None of the values below was calculated or measured; each is a machine-learned estimate of what the named method would yield. Some random noise has been added.

In the case of an interface holding 11.7 atoms/nm² of phosphorus between Ni(001) and VC(001) (rock salt structure) (remark: not checked against measurements), the relaxed separation energy per unit area from ML-estimated r2SCAN is about 0.7 J m⁻².
In ML-estimated r2SCAN+rVV10, the relaxed film-substrate work of separation associated with Cd(0001) on BaWO4(001) (scheelite structure) with hydrogen at 11.1 atoms per nm² trapped beneath the film (remark: this method failed a lab check: a work of adhesion's change between two substrates) is about 0.3 J m⁻².
With ML-estimated r2SCAN, the relaxed separation work (lower of the values for leaving the impurity on the film or on the substrate) for an overlayer of CuAu(101) on WO2(100) (tugarinovite structure) with hydrogen at a dose of 4.3e14 cm^-2 at the buried interface (remark: not checked against measurements) is 0.90 J m⁻².
The relaxed work of separation (cost per unit area of detaching the film, with the impurity on the more favourable face) for Pt(111) on Al2SiO5(101) (andalusite structure) with 14.6 hydrogen atoms per square nanometre where the two meet (remark: this method failed a lab check: a work of adhesion's change between two substrates), according to ML-estimated r2SCAN+rVV10, is 0.36 J m⁻².
For the Be(0001)/Ti-ended TiB2(0001) (aluminium diboride structure) interface after the addition of a sheet density of 4.7e14 boron atoms per cm² (remark: not checked against measurements), we find the ML-estimated r2SCAN relaxed work of separation (cost per unit area of detaching the film, with the impurity on the more favourable face) to be 3.94 J m⁻².
Next is Fe(110) deposited over sulfur at 7.9 atoms per nm² on Ni2B(101) (CuAl2 structure) (remark: not checked against measurements), where ML-estimated r2SCAN puts the relaxed separation energy per unit area at 1.5 J m⁻².
